Estimated by a model fitted to DFT

ML-estimated HSE run on BN (F-43m), Li–F defect pair (Li_B–F_N) (remark: shallow levels aren't counted) finished: (-1/0) defect level above the top of the valence band = 4.51 eV